Values estimated by a neural network.

Task: estimate the ML-r2SCAN result for Mg2Co27Si4Ni9Ag6 (P-3m1, trigonal).
Answer: bulk modulus B_0 165 GPa

Q: What does ML-r2SCAN give for Rb2Li2Ag2GeSeS4 (P-1, triclinic)?
A: The bulk modulus B_0 is 26 GPa.

Q: What does ML-r2SCAN give for Sr12ErSi2Ni3Au4 (Cmme, orthorhombic)?
A: The bulk modulus B_0 is 31 GPa.

Q: What does ML-r2SCAN give for NaMgRhH6 (P-31c, trigonal)?
A: The bulk modulus B_0 is 35 GPa.

Q: What does ML-r²SCAN+U give for CaFe3(VO4)4 (Pc, monoclinic)?
A: The bulk modulus B_0 is 66 GPa.

Q: What does ML-PBEsol give for SrSe3S4 (P3, trigonal)?
A: The bulk modulus B_0 is 17 GPa.

Task: estimate the ML-r2SCAN result for V2Cu3Mg3 (Pn-3m).
Answer: bulk modulus B_0 88 GPa

Task: estimate the ML-r2SCAN result for TaCoIr (P6_3/mmc, hexagonal).
Answer: bulk modulus B_0 280 GPa